Machine-learning estimates, not calculations

compound  method  remark  result
fcc Cu(111) on β-Ag$_{2}$MoO$_{4}$(111)  ML-predicted r²SCAN+rVV10  this method failed a lab check: work of separation  work of separation per unit area 1.19 J/m2
trigonal ZrTe$_{2}$(0001) on cubic ScSe(100)  ML-predicted r²SCAN+rVV10  -  work of separation per unit area 0.58 J/m2
orthorhombic SrRuO$_{3}$(100) on TaN(10-11) (P-62m)  ML-predicted r²SCAN+rVV10  -  work of separation per unit area 3.03 J/m2
P42/mcm AgTaF6(001) on P4/nmm NaMgAs(001)  ML-predicted r²SCAN+rVV10  -  work of separation per unit area 1.17 J/m2
Ce(111)/WO$_{3}$(010)  ML-predicted r²SCAN+rVV10  this method failed a lab check: a work of adhesion's change between two substrates  interface separation energy 3.06 J/m2
tetragonal SrHCl(001) on orthorhombic BiInO$_{3}$(010)  ML-predicted r²SCAN+rVV10  -  work of separation per unit area 0.45 J/m2
fcc Rh(111) on tetragonal Co$_{2}$B(110)  ML-predicted r²SCAN+rVV10  -  work of separation per unit area 4.84 J/m2
orthorhombic PbO(100) on rhombohedral RbYS$_{2}$(10-14)  ML-predicted r²SCAN+rVV10  -  work of separation per unit area 0.32 J/m2
cubic Cu$_{3}$Au(110) on tetragonal MnPd(001)  ML-predicted r²SCAN+rVV10  -  work of separation per unit area 2.99 J/m2
tetragonal Nb$_{4}$O$_{5}$(101) on cubic AuZn(110)  ML-predicted r²SCAN+rVV10  -  work of separation per unit area 1.71 J/m2
Pnma BaBr2(001) on P-3m1 Tm2O2S(0001)  ML-predicted r²SCAN+rVV10  -  work of separation per unit area 0.43 J/m2
Al(001) on B2O3(01−11) (trigonal boria structure)  ML-predicted r²SCAN+rVV10  this method failed a lab check: a work of adhesion's change between two substrates  interface separation energy 0.21 J/m2
cubic MgPd(111) on trigonal TiSe$_{2}$(0001)  ML-predicted r²SCAN+rVV10  -  work of separation per unit area 1.31 J/m2
Pm-3m ZrRh3(110) on P4/mbm V3B2(100)  ML-predicted r²SCAN+rVV10  -  work of separation per unit area 5.79 J/m2
hexagonal Pd$_{2}$Si(0001) on cubic SrF$_{2}$(111)  ML-predicted r²SCAN+rVV10  this method failed a lab check: work of separation  work of separation per unit area 0.48 J/m2
cubic ScSe(100) on orthorhombic TiSi(110)  ML-predicted r²SCAN+rVV10  -  work of separation per unit area 1.36 J/m2
Im-3m Mo(100) on I4/mcm Fe2B(211)  ML-predicted r²SCAN+rVV10  -  work of separation per unit area 4.75 J/m2
P63/mmc Co(0001) on F-43m YNiBi(100)  ML-predicted r²SCAN+rVV10  this method failed a lab check: work of separation  work of separation per unit area 2.27 J/m2
α2-Ti$_{3}$Al(10-10) on hexagonal NbN(10-10)  ML-predicted r²SCAN+rVV10  -  work of separation per unit area 3.94 J/m2
cubic Mo$_{3}$Ga(110) on tetragonal Nb$_{3}$Si$_{2}$(110)  ML-predicted r²SCAN+rVV10  -  work of separation per unit area 5.28 J/m2
P63/mmc GaSe(0001) on P63/mmc WS2(0001)  ML-predicted r²SCAN+rVV10  -  work of separation per unit area 0.28 J/m2
cubic FeNi$_{3}$(100) on cubic Si(100)  ML-predicted r²SCAN+rVV10  this method failed a lab check: work of separation  work of separation per unit area 3.63 J/m2
L10 MnPt(001) on cubic Ba$_{3}$SnO(100)  ML-predicted r²SCAN+rVV10  -  work of separation per unit area 1.88 J/m2
R-3m B(11-20) on I41/a CaZnF4(001)  ML-predicted r²SCAN+rVV10  -  work of separation per unit area 1.45 J/m2
Im-3m Nb(110) on Fd-3m Bi2Ru2O7(111)  ML-predicted r²SCAN+rVV10  -  work of separation per unit area 4.8 J/m2
tetragonal Hf$_{5}$Te$_{4}$(110) on trigonal Ti$_{2}$O(01-11)  ML-predicted r²SCAN+rVV10  -  work of separation per unit area 1.9 J/m2
orthorhombic CoGe$_{2}$(110) on hexagonal LaGa$_{2}$(10-11)  ML-predicted r²SCAN+rVV10  -  work of separation per unit area 2.44 J/m2
C15 YPt$_{2}$(110) on tetragonal Mo$_{2}$B(101)  ML-predicted r²SCAN+rVV10  -  work of separation per unit area 4.63 J/m2
cubic Xe(111) on cubic CuI(111)B  ML-predicted r²SCAN+rVV10  -  work of separation per unit area 0.17 J/m2
cubic TmAu(110) on orthorhombic OsP$_{2}$(101)  ML-predicted r²SCAN+rVV10  this method failed a lab check: work of separation  work of separation per unit area 3 J/m2
α2-Ti$_{3}$Al(10-10) on orthorhombic TlF$_{3}$(010)  ML-predicted r²SCAN+rVV10  this method failed a lab check: work of separation  work of separation per unit area 7.58 J/m2
WC-type ZrTe(10-10) on orthorhombic Y$_{4}$C$_{5}$(110)  ML-predicted r²SCAN+rVV10  -  work of separation per unit area 1.01 J/m2